Estimated by a model fitted to DFT

| compound | symmetry | system | theory | result |
|---|---|---|---|---|
| cubic BN | - | C at a B site paired with substitutional Ga on the B sublattice | ML-estimated HSE06 | pair binding energy at total charge +1 0.17 eV |
| wurtzite GaN | - | P on the N site beside a Na_Ga substitution | estimated HSE06 | binding energy when E_F lies at mid-gap 0.04 eV |
| α-Al2O3 | - | nearest-neighbour pair of the Ca-on-Al substitution and F at a site normally held by O | ML-HSE06 | defect-pair binding energy for Ca_Al(-1) + F_O(+1) → Ca_Al–F_O(0) 0.96 eV |
| alpha-quartz SiO2 | P3221 | B on Si's site next to Na on Si's site | surrogate HSE06 | defect-pair binding energy for B_Si(0) + Na_Si(0) → B_Si–Na_Si(0) 2.49 eV |